Values estimated by a neural network for possibly hypothetical materials:

crystal & symmetry & theory & remark & minimum lattice thermal conductivity [W/m-K] \\
\hline
hexagonal Ca$_5$Zn$_5$In & P$\bar{6}$m2, no. 187 & ML-DFT-r2SCAN & probably metallic, and in good metals electrons carry most of the heat & 0.573 \\
monoclinic La$_4$Fe$_2$In$_5$ & P2/m, no. 10 & ML-DFT-r2SCAN & probably metallic, and in good metals electrons carry most of the heat & 0.429 \\
tetragonal Pd$_4$VBi$_2$As & I4/mmm, no. 139 & ML-r²SCAN+rVV10 & probably metallic, and in good metals electrons carry most of the heat & 0.517 \\
orthorhombic Sc$_4$SnCBi & Cmcm, no. 63 & ML-DFT-r2SCAN & probably metallic, and in good metals electrons carry most of the heat & 0.765 \\
Hf4Ru2SnTe & P-6m2 & ML-DFT-r2SCAN & probably metallic, and in good metals electrons carry most of the heat & 0.632 \\
monoclinic PuMg$_3$Al$_8$Cu & Cm, no. 8 & ML-DFT-r2SCAN & probably metallic, and in good metals electrons carry most of the heat & 0.95 \\
NiSiO3 & R-3 & ML-r²SCAN+U & - & 2.55 \\
tetragonal LaSc$_4$Cu$_5$ & P4/mmm, no. 123 & ML-DFT-r2SCAN & probably metallic, and in good metals electrons carry most of the heat & 0.796 \\
orthorhombic La$_2$YAu$_3$ & Immm, no. 71 & ML-r²SCAN+rVV10 & probably metallic, and in good metals electrons carry most of the heat & 0.375 \\
monoclinic BaPdIrAl & C2/c, no. 15 & ML-DFT-r2SCAN & probably metallic, and in good metals electrons carry most of the heat & 0.489 \\
trigonal CaIrTeO$_6$ & P312, no. 149 & ML-DFT-r2SCAN & - & 1.11 \\
trigonal Pt$_2$HfO$_6$ & P$\bar{3}$1m, no. 162 & ML-DFT-r2SCAN & - & 1.34 \\
rhombohedral ZnGeSbAs & R3m, no. 160 & ML-r²SCAN+rVV10 & probably metallic, and in good metals electrons carry most of the heat & 0.589 \\
tetragonal LiGa$_4$Al$_4$ & I4/mmm, no. 139 & ML-DFT-r2SCAN & probably metallic, and in good metals electrons carry most of the heat & 0.786 \\
tetragonal Y$_6$Cr$_3$Co$_3$Ni$_4$Pt$_4$ & I4/mmm, no. 139 & ML-DFT-r2SCAN & probably metallic, and in good metals electrons carry most of the heat & 0.769 \\
hexagonal SrTiSi$_3$O$_9$ & P$\bar{6}$c2, no. 188 & ML-DFT-r2SCAN & - & 1.64 \\
rhombohedral Ba$_3$Eu$_4$O$_9$ & R32, no. 155 & ML-DFT-r2SCAN & - & 0.792 \\
monoclinic Zr$_6$AuSe$_3$S$_2$ & C2/m, no. 12 & ML-DFT-r2SCAN & probably metallic, and in good metals electrons carry most of the heat & 0.798 \\
monoclinic Sn$_3$Ge$_2$Rh$_6$S & C2/m, no. 12 & ML-DFT-r2SCAN & probably metallic, and in good metals electrons carry most of the heat & 0.87 \\
tetragonal YScNiGe$_2$ & I$\bar{4}$m2, no. 119 & ML-DFT-r2SCAN & probably metallic, and in good metals electrons carry most of the heat & 0.92 \\
tetragonal Ru$_3$Pd$_4$In & P4/mmm, no. 123 & ML-DFT-r2SCAN & probably metallic, and in good metals electrons carry most of the heat & 0.97 \\
tetragonal Ca$_2$Pd$_4$ZnAl$_3$ & P$\bar{4}$m2, no. 115 & ML-DFT-r2SCAN & probably metallic, and in good metals electrons carry most of the heat & 0.652 \\
cubic Ni$_3$Te & Fm$\bar{3}$m, no. 225 & ML-DFT-r2SCAN & probably metallic, and in good metals electrons carry most of the heat & 0.84 \\
monoclinic Sr$_2$SbAs & Cm, no. 8 & ML-r²SCAN+rVV10 & - & 0.445 \\
orthorhombic H$_4$SnS$_4$ & Pnma, no. 62 & ML-DFT-r2SCAN & - & 0.492 \\
Rh4SiSb3 & Pm & ML-DFT-r2SCAN & probably metallic, and in good metals electrons carry most of the heat & 0.86 \\
orthorhombic HfTa$_2$NbPt$_2$Rh$_2$ & Pmmn, no. 59 & ML-DFT-r2SCAN & probably metallic, and in good metals electrons carry most of the heat & 0.826 \\
tetragonal Y$_7$Al$_4$Fe$_2$RuPt$_3$ & I4/mmm, no. 139 & ML-DFT-r2SCAN & probably metallic, and in good metals electrons carry most of the heat & 0.676 \\
Sc3CrSi7 & Cmcm & ML-DFT-r2SCAN & probably metallic, and in good metals electrons carry most of the heat & 1.50 \\
orthorhombic HfY$_5$Ag$_4$ & Pnnm, no. 58 & ML-DFT-r2SCAN & probably metallic, and in good metals electrons carry most of the heat & 0.534 \\
orthorhombic Ce$_3$Ni$_4$Sn$_4$ & Immm, no. 71 & ML-DFT-r2SCAN & probably metallic, and in good metals electrons carry most of the heat & 0.594 \\
orthorhombic TaMo$_3$B$_2$O$_2$ & Amm2, no. 38 & ML-DFT-r2SCAN & probably metallic, and in good metals electrons carry most of the heat & 1.65 \\